Estimates for ideal, clean interfaces

[ML-estimated r²SCAN+rVV10] P63/mmc Ti2GaC(0001) on I41/amd WB(001): work of separation (WoS) = 5.4 J/m^2
[ML-estimated r²SCAN+rVV10] ThP(100) [Fm-3m] on top of Fe3Si(100) [Fm-3m]: work of separation (WoS) = 3.3 J/m^2
[ML-estimated r²SCAN+rVV10] La(100) [Fm-3m] on top of LiPd(0001) [P-6m2]: work of separation (WoS) = 3.2 J/m^2
[ML-estimated r²SCAN+rVV10] LaH2(111) [Fm-3m] on top of Ag(100) [Fm-3m]: work of separation (WoS) = 1.6 J/m^2
[ML-estimated r²SCAN+rVV10] P6422 TaSi2(10-10) on I4/mcm CuAl2(101): work of separation (WoS) = 2.9 J/m^2
[ML-estimated r²SCAN+rVV10] KCl(110) [Fm-3m] on top of CdTe(110) [F-43m]: work of separation (WoS) = 0.5 J/m^2
[ML-estimated r²SCAN+rVV10] Ta2O5(111)–Ce(111) interface (remark: this method failed a lab check: a work of adhesion's change between two substrates): interfacial cleavage energy = 2.1 J/m^2
[ML-estimated r²SCAN+rVV10] Nb3Si2(110) [P4/mbm] on top of Gd2BiO2(101) [I4/mmm]: work of separation (WoS) = 2.3 J/m^2
[ML-estimated r²SCAN+rVV10] LaRh(010) [Cmcm] on top of Al5C3N(0001) [P63/mmc] (remark: this method failed a lab check: work of separation): work of separation (WoS) = 1.1 J/m^2
[ML-estimated r²SCAN+rVV10] ScF3(110) [Pm-3m] on top of BaTi2O5(10-1) [C2]: work of separation (WoS) = 1.3 J/m^2
[ML-estimated r²SCAN+rVV10] Pt2Si(112) [I4/mmm] on top of Ag3PO4(100) [P-43n] (remark: this method failed a lab check: work of separation): work of separation (WoS) = 1.7 J/m^2
[ML-estimated r²SCAN+rVV10] Y2BiO2(103) [I4/mmm] on top of WC(10-10) [P-6m2]: work of separation (WoS) = 1.5 J/m^2
[ML-estimated r²SCAN+rVV10] TmAu(111) [Pm-3m] on top of BN(0001) [P63/mmc] (remark: this method failed a lab check: work of separation): work of separation (WoS) = 0.6 J/m^2
[ML-estimated r²SCAN+rVV10] Im-3m Li(110) on F-43m NiMnSb(110): work of separation (WoS) = 1.9 J/m^2
[ML-estimated r²SCAN+rVV10] CoSi2(111) [Fm-3m] on top of TiAl3(101) [I4/mmm]: work of separation (WoS) = 3.4 J/m^2
[ML-estimated r²SCAN+rVV10] Pmna PdP2O6(010) on Pnma LaAsTe(101): work of separation (WoS) = 1 J/m^2
[ML-estimated r²SCAN+rVV10] P6/mmm YB2(10-10) on P41212 SiO2(101) (remark: this method failed a lab check: work of separation): work of separation (WoS) = 2.9 J/m^2
[ML-estimated r²SCAN+rVV10] AuZn(111) [Pm-3m] on top of PtSe2(0001) [P-3m1]: work of separation (WoS) = 0.9 J/m^2
[ML-estimated r²SCAN+rVV10] WN(10-10) [P-6m2] on top of ZnP2(001) [P43212] (remark: this method failed a lab check: work of separation): work of separation (WoS) = 0.5 J/m^2
[ML-estimated r²SCAN+rVV10] CaAg(001) [Cmcm] on top of MnGa(001) [P4/mmm]: work of separation (WoS) = 2.2 J/m^2
[ML-estimated r²SCAN+rVV10] WB(001) [I41/amd] on top of LaH2(110) [Fm-3m]: work of separation (WoS) = 1.9 J/m^2
[ML-estimated r²SCAN+rVV10] NbO(100) [Pm-3m] on top of Zr3Al3C5(0001) [P63/mmc]: work of separation (WoS) = 3.2 J/m^2
[ML-estimated r²SCAN+rVV10] NiAs(10-10) [P63/mmc] on top of V2C(110) [Pbcn]: work of separation (WoS) = 4.8 J/m^2
[ML-estimated r²SCAN+rVV10] P-43m Cu3TaS4(110) on Ia-3 Y2O3(110): work of separation (WoS) = 1 J/m^2